| crystal | space group | case | method | energy of formation [eV] |
|---|---|---|---|---|
| CoFeGe4 | P4/nbm, no. 125 | Vac_{Co}^× defect, under cobalt-rich conditions | ML-DFT-r2SCAN | 0.89 |
| TiNi$_2$Pd | P4/mmm | neutral nickel-site vacancy (V$_\text{Ni}$), Ni-rich | ML-DFT-r2SCAN | 1.78 |
| LiMoRu2 | Fm-3m | neutral Ru vacancy, Ru-rich | ML-DFT-r2SCAN | 2.00 |
| PdBe | Pm$\bar{3}$m | neutral palladium-site vacancy (V$_\text{Pd}$), Pd-rich | ML-DFT-r2SCAN | 2.06 |